Surrogate-model predictions for known or invented materials:

amorphous Ge0.41S0.41Sb0.12Si0.06
functional: ML-r2SCAN+rVV10
remark: a learned potential made the glass
density: 3.92 g/cm³

amorphous Ta0.74Hf0.19Si0.07Ox
functional: ML-r2SCAN+rVV10
remark: a learned potential made the glass
density: 7.46 g/cm³

amorphous Si31In41S28
functional: ML-r2SCAN+rVV10
remark: a learned potential made the glass
density: 4.57 g/cm³

amorphous Co0.68Fe0.23Ta0.09
functional: ML-r²SCAN
remark: a learned potential made the glass
density: 9.76 g/cm³